Within ML-r²SCAN, PdMo7Bi6Se22S3 in No. 4 is found to have a largest shear thickness coupling k2 of 0 %.
Within ML-r²SCAN, ZnMgSe2 in No. 156 is found to have a largest shear thickness coupling k2 of 2 %.
Ta2OF8 in No. 1 was studied in ML-r2SCAN+U+rVV10 and HSE06, where its largest shear thickness coupling k2 equals 4 %.
Within ML-r²SCAN, niobia in No. 20 is found to have a largest shear thickness coupling k2 of 3 %.
WVSe2Te2 in No. 187 was studied in ML-r2SCAN+U+rVV10 and HSE06, where its largest shear thickness coupling k2 equals 0 %.
Within ML-r²SCAN, BeMnS2 in No. 122 is found to have a largest shear thickness coupling k2 of 0 %.
Li3Na3P4H2O14 in No. 20 was studied in ML-r²SCAN, where its largest shear thickness coupling k2 equals 1 %.
ZnBaOTe in No. 186 was studied in ML-r²SCAN, where its largest shear thickness coupling k2 equals 3 %.
Na3TaS4 in P-421c was studied in ML-r²SCAN, where its largest shear thickness coupling k2 equals 4 %.
Within ML-r²SCAN, CaSi6N8 in Imm2 is found to have a largest shear thickness coupling k2 of 8 %.
Within ML-r²SCAN, CdCuSiS3 in No. 8 is found to have a largest shear thickness coupling k2 of 3 %.
Within ML-r2SCAN+U and HSE06, Ca4TlO8 in No. 6 is found to have a largest shear thickness coupling k2 of 1 %.
CdAu2GeSeS3 in No. 8 was studied in ML-r²SCAN, where its largest shear thickness coupling k2 equals 3 %.
Ag3OI in No. 146 was studied in ML-r²SCAN, where its largest shear thickness coupling k2 equals 2 %.
Within ML-r2SCAN+rVV10 and r2SCAN, Sn2CdMgAs4 in No. 82 is found to have a largest shear thickness coupling k2 of 0 %.
Within ML-r2SCAN+U and PBEsol+U, Cr2Ba5O10 in No. 9 is found to have a largest shear thickness coupling k2 of 2 %.